Rough figures, taken from calculations and perturbed at random.

System: F-43m LuNiSb(110) on F-43m HfPdSn(110); functional: approximate r2SCAN+rVV10; separation work: about 3.6 J/m2.
System: rutile-type IrO2(110) with an Ir(001) overlayer; functional: approximate r2SCAN+rVV10; ideal work of separation (W_sep): about 2.87 J/m2.
Estimated separation work for SnSe(111) (Cmcm)/Sr2SnS4(010) (approximate r2SCAN+rVV10): 0.60 J/m2.
Our approximate r2SCAN+rVV10 estimate of the ideal work of separation (W_sep) for Al(111) on LaScO3(100) (orthorhombic perovskite structure) (remark: this method failed its lab check) is about 1.23 J/m2.
Next is FeNi(100)/ZnFe2O4(110) (remark: this method failed a lab check: work of separation), where approximate r2SCAN+rVV10 puts the separation work at about 2.32 J/m2.
Going by approximate r2SCAN+rVV10, the separation work for P42/n Nb3Si(110) on R-3c AlF3(01-12) (remark: this method failed a lab check: work of separation) should be about 1.2 J/m2.
